Predictions of a model fitted to DFT for real and hypothetical materials:

- tetragonal CaZnSn2As4 in I-4: ML-r2SCAN+rVV10 first moment of the normalized phonon density of states 148 cm-1
- MgCd2S3 in Imm2: ML-r2SCAN+rVV10 first moment of the normalized phonon density of states 200 cm-1
- monoclinic YAgTeSe in P21: ML-r2SCAN+rVV10 first moment of the normalized phonon density of states 110 cm-1
- cubic FeAg3 in Pm-3m: ML-r2SCAN first moment of the normalized phonon density of states 122 cm-1
- cubic LaTi6Co22Si13 in Fm-3m: ML-r2SCAN first moment of the normalized phonon density of states 262 cm-1
- tetragonal LaO2P2 in I4/mmm: ML-r2SCAN first moment of the normalized phonon density of states 304 cm-1
- hexagonal LiY3SiS7 in P63: ML-r2SCAN first moment of the normalized phonon density of states 240 cm-1
- tetragonal In2PtSb in I-42d: ML-r2SCAN+rVV10 first moment of the normalized phonon density of states 112 cm-1
- monoclinic NaNi2V3O10 in P21/m: ML-r2SCAN+U first moment of the normalized phonon density of states 389 cm-1
- trigonal NaMgYCl6 in P-31c: ML-r2SCAN+rVV10 first moment of the normalized phonon density of states 169 cm-1
- rhombohedral Li2WSe4 in R-3: ML-r2SCAN first moment of the normalized phonon density of states 176 cm-1
- tetragonal ScFe2P2 in I4/mmm: ML-r2SCAN first moment of the normalized phonon density of states 285 cm-1
- CsAuS in Cmcm: ML-r2SCAN+rVV10 first moment of the normalized phonon density of states 124 cm-1
- orthorhombic PtI2 in Pnnm: ML-r2SCAN first moment of the normalized phonon density of states 99 cm-1
- trigonal Zn8Sn8Mo7BrF48 in P312: ML-r2SCAN+U first moment of the normalized phonon density of states 238 cm-1
- BaBr2 in R-3m: ML-r2SCAN+rVV10 first moment of the normalized phonon density of states 85 cm-1
- triclinic ZrRuIrS in P1: ML-r2SCAN first moment of the normalized phonon density of states 192 cm-1
- orthorhombic Na2CdBr4 in Pbam: ML-r2SCAN+rVV10 first moment of the normalized phonon density of states 106 cm-1
- monoclinic ordered In0.5Al0.5F3 in C2/m: ML-r2SCAN+rVV10 first moment of the normalized phonon density of states 329 cm-1
- SrGaC3 in P6/mmm: ML-r2SCAN first moment of the normalized phonon density of states 496 cm-1
- orthorhombic LaCo2Zn in Pmma: ML-r2SCAN first moment of the normalized phonon density of states 140 cm-1
- Co2NbO in Fm-3m: ML-r2SCAN first moment of the normalized phonon density of states 250 cm-1
- CdZnGe2As4 in P-6m2: ML-r2SCAN+rVV10 first moment of the normalized phonon density of states 162 cm-1
- orthorhombic MgMnGa2 in Cmcm: ML-r2SCAN first moment of the normalized phonon density of states 167 cm-1
- CoScS3 in P21/m: ML-r2SCAN+rVV10 first moment of the normalized phonon density of states 248 cm-1
- rhombohedral TlGdO2 in R-3m: ML-r2SCAN+rVV10 first moment of the normalized phonon density of states 218 cm-1
- ZnCdSi2MoWN8 in C2/m: ML-r2SCAN first moment of the normalized phonon density of states 460 cm-1
- tetragonal K2CaH4 in I4/mmm: ML-r2SCAN first moment of the normalized phonon density of states 463 cm-1
- cubic Co3RuC in Pm-3m: ML-r2SCAN first moment of the normalized phonon density of states 268 cm-1
- orthorhombic Ca9Tb4Te14O43 in Cmc21: ML-r2SCAN first moment of the normalized phonon density of states 321 cm-1
- tetragonal Ba2TbTaO6 in I4/m: ML-r2SCAN first moment of the normalized phonon density of states 274 cm-1
- monoclinic IrB12Mn2 in C2/c: ML-r2SCAN first moment of the normalized phonon density of states 577 cm-1